Properties predicted by machine learning for materials that may not exist (not first-principles results)

We ran ML-r²SCAN on ZrTeO4 (No. 15) and found that its volume is 13 Å³ per atom.

When Sr3La4Ag4 (Immm) is calculated with ML-r²SCAN, the volume is 33 Å³ per atom.

When La5GaMn2 (No. 140) is calculated with ML-r²SCAN, the volume is 29 Å³ per atom.

We ran ML-r²SCAN on Sc3Pd12In (No. 123) and found that its volume is 16 Å³ per atom.

We ran ML-r²SCAN on Yb7InNi2Ge6Rh2Au6 (No. 5) and found that its volume is 20 Å³ per atom.

We ran ML-r²SCAN on Ga4SnBi (No. 216) and found that its volume is 22 Å³ per atom.

We ran ML-r²SCAN on Co2Tc2Ge2Bi2O13 (C2/m) and found that its volume is 12 Å³ per atom.

When KScBiF6 (No. 14) is calculated with ML-r²SCAN, the volume is 16 Å³ per atom.

When Y5Ag4Zn (P4/mmm) is calculated with ML-r²SCAN, the volume is 24 Å³ per atom.

When Sn31VC32 (Pm-3m) is calculated with ML-r²SCAN, the volume is 15 Å³ per atom.

When Sr4TiO5 (No. 1) is calculated with ML-r2SCAN+U, the volume is 17 Å³ per atom.

When Ga5SrSb3Sn (P1) is calculated with ML-r2SCAN+rVV10, the volume is 27 Å³ per atom.

When Sb2SnTeS5 (No. 36) is calculated with ML-r2SCAN+rVV10, the volume is 25 Å³ per atom.

We ran ML-r²SCAN on Mg3Rh4Au4 (No. 71) and found that its volume is 16 Å³ per atom.

We ran ML-r2SCAN+rVV10 on PtS4F (No. 2) and found that its volume is 20 Å³ per atom.

We ran ML-r2SCAN+rVV10 on Er5C2Br9 (No. 14) and found that its volume is 27 Å³ per atom.

When Rb2MoO2 (No. 139) is calculated with ML-r²SCAN, the volume is 25 Å³ per atom.

We ran ML-r2SCAN+rVV10 on K2Zr2SnTe6 (No. 12) and found that its volume is 35 Å³ per atom.

When Pt2ZrO6 (No. 136) is calculated with ML-r²SCAN, the volume is 12 Å³ per atom.

We ran ML-r2SCAN+rVV10 on K3TlSc2S6 (No. 12) and found that its volume is 24 Å³ per atom.

When AgVP2S6 (No. 13) is calculated with ML-r2SCAN+rVV10, the volume is 20 Å³ per atom.

When K2CaF4 (No. 122) is calculated with ML-r²SCAN, the volume is 17 Å³ per atom.

When K5ScCd4Te4S4 (No. 1) is calculated with ML-r2SCAN+rVV10, the volume is 32 Å³ per atom.

We ran ML-r2SCAN+rVV10 on In2Bi2SbAsS3 (P-4m2) and found that its volume is 28 Å³ per atom.